ML estimates for materials that may not exist

We ran ML-r2SCANh on Ba₂AgBiHf₄O₁₂ [P3m1] and found that its electronic part of the relative permittivity (ε_el) is 4.57.
We ran ML-r2SCAN meta-GGA on ScInS₃ [I4₁md] and found that its ε_∞ (r2SCAN) is 6.25.
We ran ML-HSE06, on the structure from r2SCAN+U on La2TiO5 [Pnma] and found that its electronic part of the relative permittivity (ε_el) is 3.99.
When K₅TlBi₄S₁₀ [R3̄m] is calculated with ML-HSE06 hybrid DFT, the electronic part of the relative permittivity (ε_el) is 6.63.
When BaThV₂O₈ [P3̄m1] is calculated with ML-r2SCAN meta-GGA, the electronic part of the relative permittivity (ε_el) is 3.46.
We ran ML-HSE06 hybrid DFT on Ba₄La₂RuSbO₁₂ [C2/m] and found that its electronic part of the relative permittivity (ε_el) is 4.43.
We ran ML-r2SCAN meta-GGA on CaSbO₂Br [Pccm] and found that its electronic part of the relative permittivity (ε_el) is 3.99.
When SrHo₂PtO₅ [P4/mbm] is calculated with ML-r2SCAN meta-GGA, the ε_∞ (r2SCAN) is 5.00.
We ran ML-r2SCAN meta-GGA on calcium triphosphide [P4̄2₁m] and found that its electronic part of the relative permittivity (ε_el) is 9.7.
We ran ML-r2SCAN+U and HSE06 on ZnFe₂(AsO₃)₂(OH)₂ [C2/m] and found that its electronic part of the relative permittivity (ε_el) is 3.41.
When La₃PH₉Cl₅ [P2₁] is calculated with ML-r2SCAN and r2SCAN+rVV10, the electronic part of the relative permittivity (ε_el) is 3.64.
When HgPb₂Se₃ [Pmma] is calculated with ML-r2SCAN meta-GGA, the ε_∞ (r2SCAN) is 12.8.
When Cs₂Sn₂O₃ [Pnma] is calculated with ML-r2SCAN meta-GGA, the ε_∞ (r2SCAN) is 3.62.
We ran ML-r2SCAN meta-GGA on La₃Tl₂InTe₆Se₃ [R3̄c] and found that its ε_∞ (r2SCAN) is 10.6.
When Na₂RuO₃ [C2/c] is calculated with ML-HSE06 hybrid DFT, the electronic part of the relative permittivity (ε_el) is 4.89.
We ran ML-r2SCAN meta-GGA on FrCsNp₂O₇ [Cmcm] and found that its electronic part of the relative permittivity (ε_el) is 4.10.
We ran ML-r2SCAN meta-GGA on ZnHfN2 [I41/amd] and found that its ε_∞ (r2SCAN) is 8.5.
We ran ML-HSE06 hybrid DFT on AlPSe3Te [P1] and found that its electronic part of the relative permittivity (ε_el) is 6.48.
We ran ML-HSE06 hybrid DFT on C4H2ON3ClF6 [P-1] and found that its electronic part of the relative permittivity (ε_el) is 2.29.
When RbLaSi(CO2)4 [I-4] is calculated with ML-r2SCAN meta-GGA, the ε_∞ (r2SCAN) is 2.69.
When PbSrGaTaO6 [F-43m] is calculated with ML-PBE0, the electronic part of the relative permittivity (ε_el) is 4.76.
We ran ML-r2SCAN meta-GGA on BaLa₂F₈ [C2/m] and found that its electronic part of the relative permittivity (ε_el) is 2.57.
We ran ML-r2SCANh on strontium cerate [Cmmm] and found that its electronic part of the relative permittivity (ε_el) is 4.19.
We ran ML-HSE06 hybrid DFT on AgGaTe₂S₆ [C2] and found that its electronic part of the relative permittivity (ε_el) is 8.01.